Surrogate-model predictions

When a cubic RbAu(110)/inverse perovskite K3AuO(110) stack is calculated with estimated r2SCAN+rVV10, the work of separation W_sep is 0.42 J m⁻². When a cubic BaNbO3(111)/rhombohedral ZnTiO3(0001) stack is calculated with estimated r2SCAN+rVV10 (remark: this method failed a lab check: work of separation), the work of separation W_sep is 2.47 J m⁻².